Estimates, from a fitted model

Columns: ML-estimated forbidden gap [electron volts]; ML-estimated coefficient of thermal conductivity [W/(m K)]; ML-estimated enthalpy of formation ΔH_f [eV/atom]; ML-estimated characteristic Debye temperature [kelvin]
BRb₂NCl₂ 4.6 0.92 -1.64 180
PbMo₀.₄W₀.₆O₄ (#88) 3.7 1.47 -1.88 230
NaAsPbS₄ (#58) 2.0 0.80 -0.51 180
Ga₁.₈Cu₀.₂₉S₂.₇₁ 2.6 3.04 -0.89 310
K₂Ti₃FeS₈ 0.79 1.07 -1.38 270
Re₀.₀₈Ca₀.₉₂TiO₃ (#140) 2.4 3.40 -3.38 600
Mg₂ZnN₂ 2.1 7.2 -0.64 550
Li₀.₃₉Zn₀.₆₁Ge₁.₁Ga₀.₉N₃ 3.2 10.7 -0.51 580